Estimates, from a fitted model

Columns: ML-estimated elastic constant C44 [GPa]; ML-estimated Young's modulus [GPa]; ML-estimated heat of formation [eV/at.]; ML-estimated Debye temperature [K]; ML-estimated volume per atom [Å³]
Mn₂.₆Sn₀.₅Ge₀.₅ = 54 130 -0.11 327 14.81